- orthorhombic Rb₆Gd₂Hf₂Pt₃O₁₃ (Cmme, #67): ML-r2SCAN+U+rVV10 modulus of rigidity 42.6 GPa
- amorphous Lu-Bi (28 at.% Bi, balance Lu): ML-r2SCAN with HSE06's shift (remark: a learned potential made the glass; this method failed a lab check) predicted Tauc bandgap Eg 2.16 eV
- cubic Hf₂In₂C (Pm3̄m, #221), (110) slab: ML-DFT (r2SCAN) electron work function 3.77 eV
- YAuZn3 (Cmcm): ML-DFT (r2SCAN) mean linear CTE at 300 K 16.3 ppm/K
- tetragonal TiNb₅Cu₂O₁₁ (P4̄m2, #115): ML-DFT (r2SCAN) (remark: without LO-TO splitting) maximum zone-center phonon frequency (no LO-TO splitting) 719 1/cm
- I41/a BaWO4(112) on Fm-3m BaS(100): ML-r2SCAN+rVV10 (remark: this method failed a lab check) work of separation W_sep 0.59 J/m^2
- 4H-SiC/a-Sr₂Ga₂O₅ interface: ML-r2SCAN with hybrid band edges (remark: a learned potential made the glass; this method failed a lab check) conduction band offset (Sr₂Ga₂O₅ minus 4H-SiC) -0.37 eV
- trigonal Te (101̄0) grown on cubic IrP₃ (100): ML-r2SCAN+rVV10 with HSE06 band edges valence band offset ΔEv (positive if lower in IrP₃) -0.42 eV
- amorphous SiSrON (26.1 at.% Si, 15.3 at.% Sr, 40.4 at.% O and 18.1 at.% N): an ML model of a learned potential mass density 3.42 g/cm^3
- Cu(As) alloy at 750 K: ML-DFT (r2SCAN) GB segregation free energy -0.59 eV
- AlAs0.875Sb0.125/AlAs0.5625Sb0.4375 on In0.375Al0.625As(001): ML-HSE06+SOC (remark: this method failed a lab check) valence band offset ΔEv (positive if lower in AlAs₀.₅₆₂₅Sb₀.₄₃₇₅) -0.29 eV
- monoclinic RbNaCoMnSe₃ (C2/c, #15), (111) slab, from the bulk band edges: ML-r2SCAN+rVV10 valence band maximum below the vacuum level 4.12 eV
- monoclinic Ba₃Al₄P₆ (P2₁/m, #11): ML-HSE06 with spin-orbit coupling where it matters, over all directions electron band mass 0.53 m₀
- rhombohedral RbNi₂Te₃ (R3̄m, #166): ML-DFT (r2SCAN) effective mass (holes) 1.04 m₀
- P4/nmm LiOH(001) on Cmcm BaZnOS(010): ML-r2SCAN+rVV10 (remark: this method failed a lab check) work of separation W_sep 0.28 J/m^2
- triclinic SrCd(AsSe₄)(SeH) (P1, #1): ML-hybrid DFT (HSE06) predicted VBM–CBM gap 1.88 eV
- rhombohedral Li₄SrP₂ (R3̄m, #166), selenium substituting for phosphorus (Se_P): ML-r2SCAN with HSE06 band edges (remark: further charges may be stable) transition level ε(+/0) measured from the VBM 1.64 eV
- tetragonal VPd₉Zn₂ (P4/mmm, #123): ML-DFT (r2SCAN) plasma frequency 3.49 eV
- orthorhombic BeSnSi₂As₂ (Cmc2₁, #36), (010) slab: ML-DFT (r2SCAN) valence band maximum below the vacuum level 4.84 eV
- cubic ZnTe (110) with a body-centered cubic Mo (111) overlayer: ML-r2SCAN+rVV10 with HSE06 band edges (remark: this method failed a lab check) n-type SBH 0.94 eV
- KCl (110) (rock salt structure) covered by Cd (0001): ML-r2SCAN+rVV10 (remark: this method failed a lab check) work of separation W_sep 0.30 J/m^2
- tetragonal Ba₂RuO₅ (I4mm, #107), (107) slab, from the bulk band edges: ML-DFT (r2SCAN) valence band maximum below the vacuum level 4.50 eV
- tetragonal Y₁₀Mg₁₅Pd₆Au₇ (I4/mmm, #139): ML-DFT (r2SCAN) predicted VBM–CBM gap 0.00 eV
- Ba2PbZrO6 (R-3), neutral O vacancy, O-rich: ML-DFT (r2SCAN) energy of formation 2.94 eV
- cubic CoSi (111) on orthorhombic Ti₃B₄ (001), fit 2: ML-r2SCAN+rVV10 (remark: this method failed a lab check) work of separation W_sep 4.24 J/m^2
- cubic NiAg₄GeIr₃Pd₆ (P4̄3m, #215): ML-DFT (r2SCAN) E_f 0.04 eV per atom
- orthorhombic NaCaAl₄Ge₄Au₄ (Pnma, #62): ML-DFT (r2SCAN) plasma frequency 3.36 eV
- interface between HfIr₃ and InGaP₂ (001): ML-r2SCAN with HSE06 band edges (remark: this method failed a lab check) n-type SBH 0.73 eV
- rhombohedral CsInSiO₄ (R3, #146), interstitial cesium (Csᵢ), at the defect's most favorable μ limit: ML-r2SCAN with HSE06 band edges (remark: further charges may be stable) defect formation energy at mid-gap 0.19 eV
- rhombohedral Zr₈B₃ON₄ (R3̄m, #166): ML-DFT (r2SCAN) bulk modulus B0 224 GPa
- Ba2CaWN4 (Pmmn): ML-hybrid DFT (HSE06) optical dielectric constant 5.05
- tetragonal Pd₁₂PtSb₃ (P4/mmm, #123): ML-DFT (r2SCAN) E_f -0.30 eV per atom